Neural-network predictions

Er2UO6 [P42/mnm], (201) surface by ML-r2SCAN → offset of occupied surface levels above the VB edge 0.500 eV
Ag2CCr2S6 [C2/m] by ML-r2SCAN → longitudinal sound velocity 3.95 km/s
Y8Sc16Zn2Co [P-42m] by ML-r2SCAN → −Re(ε)/Im(ε) at a wavelength of 633 nm 0.23
Ca2Fe4S3O3 [P2/c] by ML-r²SCAN+U → lattice vibrational free energy at 298 K 7 meV per atom
Mo3Ga(111) on top of ZrC(100) by ML-r²SCAN+rVV10 → contact potential difference Φ(Mo3Ga) − Φ(ZrC) -0.01 eV
Y6SiAs2Te3 [C2/m] by ML-r²SCAN+rVV10 → C11 144 GPa
CsLa4Al2Si8 [P-3m1] by ML-r2SCAN → average volume per atom 24.4 A^3/atom
CaGd2Pd2Sn7 [Cmmm] by ML-r2SCAN → density 7.73 g cm⁻³